Estimates, from a fitted model

Columns: ML-estimated thermal conductivity k [W/(cm K)]; ML-estimated melting point [kelvin]; ML-estimated highest phonon frequency [meV]; ML-estimated Young modulus [GPa]
K1 O8 Sb5: 0.017 962 89.9 42.2
Bi2 Dy1 Li3 O6: 0.012 1312 80.9 88
Bi1 Sb1: 0.11 687 14.5 46.8
SrCdSiSe0.8S3.2: 0.009 1319 65.6 54
Nd2 O7 Te2: 0.017 1555 89.8 96
orthorhombic F4 H2 Se3 Te2 [Fdd2, #43]: 0.009 431 164 22.1
Ba1 Se4 Y2: 0.015 1822 26.7 70
Er1 Se1 Si1: 0.09 1754 45.6 106
Cs1 Na5 O3: 0.021 1062 43.5 52
orthorhombic As6 Ca5 Sr2 [Pbam, #55]: 0.015 1678 31.4 70
MgS3Sn: 0.019 1244 45.0 76
Sr0.1004Ca0.9036Zn0.982Cd0.003Co0.011C2O6: 0.031 1246 182 108